Predictions of a model fitted to DFT for materials that may not exist

GaAsP (31.25% P)–Zn0.0625Cd0.375Mg0.5625S heterointerface grown on ZnSe(001); ML-HSE06 + SOC (remark: this method failed a lab check); valence band offset of GaAs0.6875P0.3125 with respect to Zn0.0625Cd0.375Mg0.5625S 1.91 eV
SiGe (34.375% Ge)–SiGe (68.75% Ge) heterointerface grown on Si0.25Ge0.75(110); ML-HSE06 + SOC (remark: this method failed a lab check); valence band offset of Si0.65625Ge0.34375 with respect to Si0.3125Ge0.6875 -0.20 eV
GaAs0.9375P0.0625/In0.375Ga0.625As on GaAs0.3125P0.6875(001); ML-HSE06 + SOC (remark: this method failed a lab check); valence band offset of GaAs0.9375P0.0625 with respect to In0.375Ga0.625As -0.20 eV
GaAs–InAsP (81.25% P) heterointerface grown on GaAs(001); ML-HSE06 + SOC (remark: this method failed a lab check); valence band offset of GaAs with respect to InAs0.1875P0.8125 0.13 eV
In0.0625Al0.9375As0.8125P0.1875–AlAsP (50% P) heterointerface grown on Al0.4375Ga0.5625As(001); ML-HSE06 + SOC (remark: this method failed a lab check); valence band offset of In0.0625Al0.9375As0.8125P0.1875 with respect to AlAs0.5P0.5 0.14 eV
GaAsP (6.25% P)–Al0.6875Ga0.3125As0.875P0.125 heterointerface grown on InSb(110); ML-HSE06 + SOC (remark: this method failed a lab check); valence band offset of GaAs0.9375P0.0625 with respect to Al0.6875Ga0.3125As0.875P0.125 0.31 eV
ZnCdSe (56.25% Zn)–InAlAs (6.25% In) heterointerface grown on InP(110); ML-HSE06 + SOC (remark: this method failed a lab check); valence band offset of Zn0.5625Cd0.4375Se with respect to In0.0625Al0.9375As -0.63 eV
ZnCdSe (87.5% Zn)–Zn0.5625Mg0.4375S0.1875Se0.8125 heterointerface grown on Si(001); ML-HSE06 + SOC (remark: this method failed a lab check); valence band offset of Zn0.875Cd0.125Se with respect to Zn0.5625Mg0.4375S0.1875Se0.8125 0.47 eV
In0.9375Ga0.0625As0.9375Sb0.0625–InAlAs (6.25% In) heterointerface grown on GaSb(001); ML-HSE06 + SOC (remark: this method failed a lab check); valence band offset of In0.9375Ga0.0625As0.9375Sb0.0625 with respect to In0.0625Al0.9375As 0.22 eV
GaAs–GaP heterointerface grown on GaAs(001); ML-HSE06 + SOC (remark: this method failed a lab check); valence band offset of GaAs with respect to GaP 0.28 eV
SnGe (96.875% Ge)–Si0.78125Ge0.09375Sn0.125 heterointerface grown on Ge(001); ML-HSE06 + SOC (remark: this method failed a lab check); valence band offset of Sn0.03125Ge0.96875 with respect to Si0.78125Ge0.09375Sn0.125 0.41 eV
In0.4375Al0.5Ga0.0625P/In0.9375Al0.0625P on GaAs(110); ML-HSE06 + SOC (remark: this method failed a lab check); valence band offset of In0.4375Al0.5Ga0.0625P with respect to In0.9375Al0.0625P -0.45 eV
InAlP (25% In)–GaAsP (25% P) heterointerface grown on GaAs(001); ML-HSE06 + SOC (remark: this method failed a lab check); valence band offset of In0.25Al0.75P with respect to GaAs0.75P0.25 -0.76 eV
AlGaSb (18.75% Al)–InAlAs (43.75% In) heterointerface grown on In0.875Al0.125As(001); ML-HSE06 + SOC (remark: this method failed a lab check); valence band offset of Al0.1875Ga0.8125Sb with respect to In0.4375Al0.5625As 0.79 eV
GaAs0.3125P0.5625Sb0.125–GaAs heterointerface grown on ZnS0.75Se0.25(110); ML-HSE06 + SOC (remark: this method failed a lab check); valence band offset of GaAs0.3125P0.5625Sb0.125 with respect to GaAs -0.10 eV
GaP–AlAs heterointerface grown on GaAs(110); ML-HSE06 + SOC (remark: this method failed a lab check); valence band offset of GaP with respect to AlAs 0.24 eV